Ba3AlP3 (#62) (temperature: 300) was studied in ML-r²SCAN+rVV10, where its κL (avg., isotopically pure, 300 K, r2SCAN-BTE) equals 1.61 W/mK. Within ML-r²SCAN+U, Ta2AlFeO8 (#2) is found to have a hole effective mass of 4.6 mₑ. Sr(001) on MoC(10−11) (tungsten carbide structure) was studied in ML-r²SCAN+rVV10 (remark: this method failed a lab check), where its ideal work of separation (W_sep) equals 1.71 J/m². TmMg7 (I4/mmm) was studied in ML-DFT-r2SCAN, where its E_form equals -0.01 eV atom⁻¹. Within ML-r²SCAN+rVV10, a bilayer of ScAgP2S6 (remark: this method failed a lab check) is found to have an interfacial work of separation of 0.242 J/m². Within ML-r²SCAN+rVV10 with HSE06 band edges, the hafnium trisulfide (001) (P2_1/m)/tin monoxide (001) (P4/nmm) heterojunction is found to have a valence band offset Ev(film) − Ev(substrate) of -1.80 eV. NdAgO2 (#166) was studied in ML-DFT-HSE06, where its E_form equals -2.23 eV atom⁻¹. Within ML-r²SCAN+rVV10, Fm-3m ScSb(100) on P-421m BaTe3(001) (remark: this method failed a lab check) is found to have a separation work of 0.54 J/m². amorphous 45.8SiO2-20.5Sc2O3-33.7MgO (mol%) was studied in ML-DFT-r2SCAN (remark: a learned potential made the glass), where its estimated bandgap with tail states equals 4.28 eV. Within ML-r²SCAN+rVV10 with HSE06 band edges, the germanium monosulfide monolayer/tungsten disilicide (110) interface (remark: this method failed a lab check) is found to have a φBn of 0.89 eV. Within ML-r²SCAN+rVV10 with HSE06 band edges, a N-for-Po substitution in Ag2SnTe2Po (#36) (remark: further charges may be stable) is found to have a (0/-) charge transition level above the VBM of 0.00 eV. molybdenum ditelluride monolayer with an a-Y0.9La0.1O1.5 overlayer was studied in ML-r²SCAN with hybrid band edges (remark: a learned potential made the glass; this method failed a lab check), where its conduction-band offset ΔEc (barrier for electrons) equals 2.86 eV.